Machine-learned estimates follow: all values approximate what the named method would give, and none is a calculation or measurement. Some random noise has been added.

Q: What is the ML-r2SCAN segregation energy (negative when the best interface site is more stable than a site inside the semiconductor) for the vanadium interstitial at the RhGa/Si(111) interface (remark: an idealized interface)? A: about -2.5 eV.
The predicted dopant segregation energy (positive if the dopant prefers the semiconductor interior to every interface site) for a single Cr interstitial at the Si(111) face beneath a layer of LaNi3 (relaxed from COD 1539220) (remark: an idealized interface), using ML-r2SCAN, is -1.44 eV.
The ML-r2SCAN result for the best-site segregation energy of one Sn atom in place of a host Si atom at the buried interface of TaCr2 (relaxed from COD 1527318)-covered Si(111) (remark: an idealized interface) is about -0.1 eV.
For the segregation energy of an extra O atom between lattice sites at the Lu3Si5/Ge(110) interface (remark: an idealized interface), ML-r2SCAN yields -3.7 eV.
Applied to a single vanadium interstitial in the interfacial region of RhSi/SiGe(110) (remark: an idealized interface), ML-r2SCAN gives the interface segregation energy (lowest-energy interface site minus semiconductor bulk site) as about -2.23 eV.
Q: What is the ML-r2SCAN dopant segregation energy for the P_Ge substitutional defect at the interface of Ag (fcc) on Ge(110) (remark: an idealized interface)? A: about -1.2 eV.
What does ML-r2SCAN give for the best-site segregation energy of In occupying one Si site where VGe2 meets Si(111) (remark: an idealized interface)? about -1.3 eV.
ML-r2SCAN | an extra Ni atom between lattice sites at the Si(001) face beneath a layer of Hf5Ge3 (remark: an idealized interface) | interfacial segregation energy (energy at the preferred interface site, taking the semiconductor interior as zero) | -1.80 eV
The ML-r2SCAN prediction for the segregation energy of a single Se atom replacing Ge in the interfacial region of Pd/Ge(001) (remark: an idealized interface) is about -2.6 eV.
For an extra Fe atom between lattice sites at the interface that SiGe(110) forms with C49-TiSi2 (C49) (remark: an idealized interface), the interface segregation energy at the ML-r2SCAN level of theory is -3.16 eV.
For NbNi3 on SiGe(001) with substitutional Be at the interface (remark: an idealized interface), ML-r2SCAN gives the minimum segregation energy (interface minus semiconductor interior, at the most favourable site) as -0.6 eV.
The ML-r2SCAN functional places the interfacial dopant segregation energy for the Ru interstitial at an interface site in the Zn/Si(110) stack (remark: an idealized interface) at -1.7 eV.
The ML-r2SCAN result for the bulk-to-interface segregation energy of a single Zr interstitial at the plane of contact between TiNi2Ga and Si(001) (remark: an idealized interface) is -1.94 eV.
The ML-r2SCAN prediction for the solute segregation energy (energy with the dopant at its preferred interface site less that with it in the semiconductor) of a substitutional P atom placed at the amorphous HfSiO4-on-Si(001) interface (remark: an idealized interface; a learned potential made the glass) is about -0.8 eV.
Based on ML-r2SCAN, the segregation energy for Te on the Si sublattice where VGe2 meets Si(110) (remark: an idealized interface) is estimated at about -2.63 eV.
